Surrogate-model predictions for possibly hypothetical materials

Task: estimate the ML-r²SCAN+rVV10 result for the (100) surface of monoclinic AgCrAs2S6 (P2/c).
Answer: surface energy 0.23 J/m2

Task: estimate the ML-r²SCAN with HSE06 band edges result for CuZn on Si(001), with segregated Er (remark: this method failed a lab check; 4f levels left out).
Answer: electron barrier 0.33 eV

Q: What does ML-r²SCAN and r²SCAN+rVV10 give for NaBSe3 (P21/c)?
A: The static dielectric constant is 9.5.

Q: What does ML-r²SCAN with HSE06 band edges give for a native nitrogen interstitial in monoclinic Hf3O3N2 (Cm) (remark: further charges may be stable)?
A: The transition level above valence band (0/-1) is 1.79 eV.

Task: estimate the ML-r²SCAN+rVV10 result for amorphous Si0.6La0.24Al0.16O0.554N0.831 (remark: a learned potential made the glass).
Answer: density 4.03 g/cm³

Q: What does ML-hybrid DFT (HSE06) give for orthorhombic PdSe2I6 (Imm2)?
A: The predicted band gap is 1.48 eV.

Task: estimate the ML-DFT (r2SCAN) result for a neutral germanium vacancy defect in monoclinic Pd2PtGe4 (C2/m) (Ge-rich growth conditions).
Answer: formation energy 1.12 eV

Task: estimate the ML-DFT (r2SCAN) result for W with Ba in solid solution (550 K).
Answer: free energy of segregation to grain boundaries -3.08 eV